Estimated by a model fitted to DFT

surrogate HSE06 predicts that a Na_i-La_Hf pair in monoclinic hafnium oxide (P21/c, monoclinic) (remark: shallow levels aren't counted) has a transition level above valence band (+2/+1) of 0.2 eV.

estimated HSE06 predicts that a F_i-C_N pair in wurtzite gallium nitride (P63mc, hexagonal) (remark: shallow levels aren't counted) has a transition level above valence band (+2/0) of 0.92 eV.